Estimates for ideal, clean interfaces

When marcasite-type NiSb2(010) with a D022 NbGa3(112) overlayer is calculated with ML-r2SCAN+rVV10, the interface separation energy is 1.59 J m-2.

When orthorhombic MgB4(001) with a tetragonal CdSiAs2(110) overlayer is calculated with ML-r2SCAN+rVV10, the interface separation energy is 1.8 J m-2.

We ran ML-r2SCAN+rVV10 on a V(110)/MgTiO3(10−14) stack (remark: this method failed a lab check: a work of adhesion's change between two substrates) and found that its work of interfacial separation per unit area is 2.21 J m-2.

When monoclinic MoO2(10-1) with a rock-salt HoAs(100) overlayer is calculated with ML-r2SCAN+rVV10, the interface separation energy is 1.29 J m-2.

When orthorhombic K2PtS2(011) with an orthorhombic Nb3B4(001) overlayer is calculated with ML-r2SCAN+rVV10 (remark: this method failed a lab check: work of separation), the interface separation energy is 1.33 J m-2.

When monoclinic Cu2GeS3(010) with a cubic HfC(100) overlayer is calculated with ML-r2SCAN+rVV10 (remark: this method failed a lab check: work of separation), the interface separation energy is 1.06 J m-2.

When I4/m Ti4O5(100) on I41/amd Sn(110) is calculated with ML-r2SCAN+rVV10, the interface separation energy is 1.69 J m-2.

When cubic CdF2(110) with a cubic TiC(100) overlayer is calculated with ML-r2SCAN+rVV10 (remark: this method failed a lab check: work of separation), the interface separation energy is 1.26 J m-2.

We ran ML-r2SCAN+rVV10 on trigonal Co2AlSi2(0001) with a trigonal HfTe2(0001) overlayer and found that its interface separation energy is 0.48 J m-2.

When tetragonal PrOCl(001) with a tetragonal Hf2Si(001) overlayer is calculated with ML-r2SCAN+rVV10 (remark: this method failed a lab check: work of separation), the interface separation energy is 0.88 J m-2.

We ran ML-r2SCAN+rVV10 on tetragonal BiOF(001) with a tetragonal Hf5Te4(100) overlayer (remark: this method failed a lab check: work of separation) and found that its interface separation energy is 0.66 J m-2.

When trigonal CaZn2P2(10-11) with an orthorhombic Sc2S3(001) overlayer is calculated with ML-r2SCAN+rVV10, the interface separation energy is 0.69 J m-2.

When rhombohedral CuAlO2(01-12) with a cubic ZrOS(100) overlayer is calculated with ML-r2SCAN+rVV10, the interface separation energy is 1.49 J m-2.

When cubic Li2Se(110) with a rhombohedral CrCl3(0001) overlayer is calculated with ML-r2SCAN+rVV10, the interface separation energy is 0.19 J m-2.

When C49 ZrSi2(010) with a cubic SrMg(100) overlayer is calculated with ML-r2SCAN+rVV10, the interface separation energy is 2.28 J m-2.

When Cmcm YGe(010) on Pnma NiGe(101) is calculated with ML-r2SCAN+rVV10, the interface separation energy is 2.64 J m-2.

We ran ML-r2SCAN+rVV10 on β-KBiS2(10-14) with a NaTl-type LiGa(110) overlayer (remark: this method failed a lab check: work of separation) and found that its interface separation energy is 0.88 J m-2.

When orthorhombic W2C(010) with a CsCl-type HoHg(111) overlayer is calculated with ML-r2SCAN+rVV10, the interface separation energy is 3.8 J m-2.

When R32 Ni3S2(10-11) on P63/mmc RhTe(10-11) is calculated with ML-r2SCAN+rVV10, the interface separation energy is 1.49 J m-2.

When a Ce(001)/TaN-terminated Ta2N(−12−11) stack is calculated with ML-r2SCAN+rVV10 (remark: this method has passed no lab check, and failed one on pairs that react), the work of interfacial separation per unit area is 2.85 J m-2.

We ran ML-r2SCAN+rVV10 on cubic TiIr3(100) with a tetragonal HfSiS(001) overlayer and found that its interface separation energy is 2.34 J m-2.

When fluorite-type PtIn2(111) with a cubic ZrRh3(110) overlayer is calculated with ML-r2SCAN+rVV10, the interface separation energy is 3.25 J m-2.

We ran ML-r2SCAN+rVV10 on F-43m ZnS(111)A on P-3m1 Ge2Sb2Te5(0001) and found that its interface separation energy is 0.26 J m-2.

When β′-TaRu(110) with a hexagonal La10Si8O3(10-10) overlayer is calculated with ML-r2SCAN+rVV10, the interface separation energy is 3.11 J m-2.